# Surrogate-model predictions for real and hypothetical materials

We ran ML-HSE06 on the C_N defect in Mg3N2 [Ia-3] (remark: further charges may be stable) and found that its donor level (1+/0) above E_v is 0.84 eV.
When the La_Ca defect in Ba2CaBi2 [Cmc21] is calculated with ML-r²SCAN+rVV10 with HSE06 band edges (remark: further charges may be stable), the donor level (1+/0) above E_v is 1.33 eV.
We ran ML-HSE06 on a Gd antisite on the Ge site in Gd4GeO8 [C2/m, #12] (remark: further charges may be stable) and found that its donor level (1+/0) above E_v is 0.45 eV.
When Cu vacancy in Sr9Cu2Ca4O14 [C2/m] is calculated with ML-HSE06 (remark: further charges may be stable), the donor level (1+/0) above E_v is 0.68 eV.
When the Al_Zn defect in wurtz-kesterite Ag2ZnSiS4 is calculated with ML-HSE06 (remark: further charges may be stable), the donor level (1+/0) above E_v is 2.90 eV.
We ran ML-r²SCAN+rVV10 with HSE06 band edges on the Se_i defect in HgBe2Se3 [Cc] (remark: further charges may be stable) and found that its donor level (1+/0) above E_v is 0.52 eV.
When the Cl_S defect in YInS3 [Ama2] is calculated with ML-r²SCAN+rVV10 with HSE06 band edges (remark: further charges may be stable), the donor level (1+/0) above E_v is 2.47 eV.
We ran ML-DD-RSH-CAM on Si on Al's site in CuAlO2 [R-3m] (remark: further charges may be stable) and found that its donor level (1+/0) above E_v is 4.20 eV.
When the Ge_Zn defect in stannite Ag2ZnGeS4 is calculated with ML-r²SCAN with HSE06 band edges (remark: further charges may be stable), the donor level (1+/0) above E_v is 0.69 eV.
When the N_O defect in LaInO3 [Pnma] is calculated with ML-HSE06 (remark: further charges may be stable), the donor level (1+/0) above E_v is 1.42 eV.
When the V_P defect in AgGeSiP3 [Cc] is calculated with ML-HSE06 (remark: further charges may be stable), the donor level (1+/0) above E_v is 0.07 eV.
When the S_N defect in MgTiN2 [I41/amd] is calculated with ML-HSE06 (remark: further charges may be stable), the donor level (1+/0) above E_v is 1.04 eV.
When the Zr_Nd defect in cuspidine-type Nd4Ga2O9 is calculated with ML-HSE06 (remark: further charges may be stable; 4f levels left out), the donor level (1+/0) above E_v is 4.89 eV.
When O vacancy in RbBiO3 [C2/m] is calculated with ML-HSE06 (remark: further charges may be stable), the donor level (1+/0) above E_v is 1.74 eV.
We ran ML-r²SCAN with HSE06 band edges on the Br_O defect in Sc2Mo4O15 [P21/c] (remark: further charges may be stable) and found that its donor level (1+/0) above E_v is 3.63 eV.
We ran ML-r²SCAN with HSE06 band edges on the Ga_Be defect in BeGa2S4 [Fddd] (remark: further charges may be stable) and found that its donor level (1+/0) above E_v is 3.06 eV.
When the O_F defect in BaTaF7 [Pa-3] is calculated with ML-HSE06 (remark: further charges may be stable), the donor level (1+/0) above E_v is 1.95 eV.
When the H_O defect in MgGa2O4 [Imma] is calculated with ML-r²SCAN with HSE06 band edges (remark: further charges may be stable), the donor level (1+/0) above E_v is 4.21 eV.
We ran ML-DD-RSH-CAM on Nb on Sn's site in MgSn2O5 [Cmcm] (remark: further charges may be stable) and found that its donor level (1+/0) above E_v is 4.67 eV.
When the S_i defect in Cd3ZnS4 [P-43m] is calculated with ML-HSE06 (remark: further charges may be stable), the donor level (1+/0) above E_v is 0.58 eV.
We ran ML-HSE06 on the N_Ge defect in Ga2GeS [I-42d] (remark: further charges may be stable) and found that its donor level (1+/0) above E_v is 1.38 eV.
We ran ML-HSE06 on interstitial In in Rb2In2AsP [C2/m] (remark: further charges may be stable) and found that its donor level (1+/0) above E_v is 0.92 eV.
When In vacancy in AgCd2InS4 [I-42m] is calculated with ML-r²SCAN with HSE06 band edges (remark: further charges may be stable), the donor level (1+/0) above E_v is 0.77 eV.
When interstitial O in RbLi4NbO5 [P-1] is calculated with ML-r²SCAN with HSE06 band edges (remark: further charges may be stable), the donor level (1+/0) above E_v is 0.90 eV.